Compound	Space group	Method	m$_{h}$ [m_e]
MoAg$_{2}$Se$_{4}$	#111	ML-r2SCAN+rVV10	0.79
K2MgWO2(PO4)2	P41212	ML-r²SCAN	12.8
Ag$_{2}$SrRaSe$_{2}$F$_{2}$	#99	ML-r²SCAN	0.97
TcTl$_{5}$O$_{4}$F$_{2}$	#38	ML-r2SCAN+rVV10	3.10